Within ML-r2SCAN+rVV10, the ZnSe (100)/ZrSe3 (001) interface (remark: this method failed a lab check) is found to have a work of separation of 0.32 J/m².
Within ML-r2SCAN+rVV10, the LaCuO2 (01-12)/TlBiTe2 (10-14) interface (remark: this method failed a lab check) is found to have a work of separation of 0.59 J/m².